ML estimates for materials that may not exist (not calculations).

Ti0.59Nb0.41O2.21 glass by ML-r2SCAN+rVV10 (remark: a learned potential made the glass) → density 4.20 g/cm³
amorphous Sn67Si20Ni13 oxide by ML-r2SCAN+rVV10 (remark: a learned potential made the glass) → density 5.59 g/cm³
Sn0.4In0.25Hf0.2Ga0.15O1.8 glass by ML-r2SCAN+rVV10 (remark: a learned potential made the glass) → density 7.09 g/cm³
glassy Fe0.48Co0.25Pb0.19Zr0.08 by ML-r²SCAN (remark: a learned potential made the glass) → density 8.91 g/cm³